# Neural-network predictions for real and hypothetical materials

ML-r2SCAN run on Au2RePt (space group Fm-3m), (210) surface finished: work function Φ = 5.08 eV